Machine-learning estimates, not calculations

* zinc germanium phosphide (100) covered by hafnium digermanide (010): ML-r2SCAN+rVV10 (remark: this method failed a lab check: work of separation) separation work 2.09 J/m^2
* Na₂HgO₂(001) covered by Co₂FeSi(111): ML-r2SCAN+rVV10 (remark: this method failed a lab check: work of separation) separation work 1.05 J/m^2